These calculated values have been blurred a little, so none is exact.

Density functional theory with approximate dielectric-dependent hybrid + spin-orbit coupling puts the electron barrier from the first layer into the second for BaTi0.5Ge0.5O3/Ba0.5Sr0.5TiO3 on BaTi0.5Ge0.5O3(001) (remark: this method failed a lab check: barrier for electrons) at -0.93 eV.
When the interface of AlAsP (P fraction 0.5) with AlGaP (Al fraction 0.125), coherently strained to (001)-oriented AlP is treated with approximate HSE06 + spin-orbit coupling, the electron barrier from the first layer into the second is 0.50 eV.
Entry for the interface of PbHf0.75Sn0.25O3 with PbZr0.5Hf0.5O3, coherently strained to (001)-oriented BaZrO3 (remark: this method failed a lab check: barrier for electrons): approximate dielectric-dependent hybrid + spin-orbit coupling electron barrier from the first layer into the second = -0.09 eV.
The electron barrier from the first layer into the second that approximate HSE06 + spin-orbit coupling assigns to InAs0.4375P0.5625/InAs0.25P0.75 on InP(001) is about 0.06 eV.
In the approximate HSE06 + spin-orbit coupling description of Si0.71875Ge0.28125/Si0.53125Ge0.46875 on Si0.5Ge0.5(001), the electron barrier from the first layer into the second is about 0.29 eV.
The approximate HSE06 + spin-orbit coupling value of the electron barrier from the first layer into the second for the interface of InAlSb (In fraction 0.0625) with InGaSb (In fraction 0.3125), coherently strained to (001)-oriented InAs is about -0.8 eV.
For a system consisting of the interface of HgZnTe (Hg fraction 0.4375) with MgTe, coherently strained to (110)-oriented CdTe, the approximate HSE06 + spin-orbit coupling electron barrier from the first layer into the second is 1.56 eV.
According to approximate HSE06 + spin-orbit coupling, the electron barrier from the first layer into the second for Al0.125Ga0.875N/Al0.375Ga0.625N on AlN(0001) equals 0.35 eV.
We consider the interface of LaScO3 with PbSnO3, coherently strained to (001)-oriented PrScO3 (remark: this method failed a lab check: barrier for electrons), for which the approximate dielectric-dependent hybrid + spin-orbit coupling electron barrier from the first layer into the second is -2.6 eV.
Approximate HSE06 + spin-orbit coupling | the interface of In0.8125Al0.1875As0.875Sb0.125 with AlAsSb (Sb fraction 0.5625), coherently strained to (001)-oriented InP | electron barrier from the first layer into the second | about 0.7 eV
Entry for the interface of PbSnO3 with PbTiO3, coherently strained to (001)-oriented GdScO3 (remark: this method failed a lab check: barrier for electrons): approximate dielectric-dependent hybrid + spin-orbit coupling electron barrier from the first layer into the second = about -0.2 eV.
The electron barrier from the first layer into the second that approximate dielectric-dependent hybrid + spin-orbit coupling assigns to the interface of KTaO3 with YScO3, coherently strained to (001)-oriented LaGaO3 (remark: this method failed a lab check: barrier for electrons) is about 3.16 eV.
